# Learned estimates of DFT results

ML-DFT-HSE06 run on ordered Ga0.5Al0.5Te (P-1), missing Te atom (v_Te) (remark: further charges may be stable) finished: transition level above valence band (+1/0) = 0.27 eV
ML-r²SCAN with HSE06 band edges run on CdSiAsP (Cc), In-on-Cd substitution (In_Cd) (remark: further charges may be stable) finished: transition level above valence band (+1/0) = 1.79 eV
ML-r²SCAN with HSE06 band edges run on BeGa4P4Te (R3m), Si on Ga's site (remark: further charges may be stable) finished: transition level above valence band (+1/0) = 1.67 eV
ML-DFT-HSE06 run on Sc3YSe6 (P2_1/m), F-on-Se substitution (F_Se) (remark: further charges may be stable) finished: transition level above valence band (+1/0) = 1.11 eV
ML-r²SCAN with HSE06 band edges run on ZnMg2Se2S (Cmc2_1), Gd-on-Zn substitution (Gd_Zn) (remark: further charges may be stable; 4f levels left out) finished: transition level above valence band (+1/0) = 3.39 eV
ML-DFT-HSE06 run on Ba4N2HI (R-3m), missing Ba atom (v_Ba) (remark: further charges may be stable) finished: transition level above valence band (+1/0) = 0.70 eV
ML-DFT-HSE06 run on BeTe (P6_3mc), Li in an interstitial position (Li_i) (remark: further charges may be stable) finished: transition level above valence band (+1/0) = 2.75 eV
ML-r²SCAN with HSE06 band edges run on Y3CoS6 (P-1), Co vacancy (remark: further charges may be stable) finished: transition level above valence band (+1/0) = 0.52 eV
ML-r²SCAN+rVV10 with HSE06 band edges run on BaAsSe3 (P21/c), Cl on Se's site (remark: further charges may be stable) finished: transition level above valence band (+1/0) = 1.10 eV
ML-r²SCAN with HSE06 band edges run on InS (Pnnm), Si-on-S substitution (Si_S) (remark: further charges may be stable) finished: transition level above valence band (+1/0) = 0.85 eV
ML-r²SCAN with HSE06 band edges run on PtSnSe (Pca21), interstitial H (remark: further charges may be stable) finished: transition level above valence band (+1/0) = 0.62 eV
ML-DFT-HSE06 run on AlMnMgO4 (Imma), O interstitial (O_i) (remark: further charges may be stable) finished: transition level above valence band (+1/0) = 0.53 eV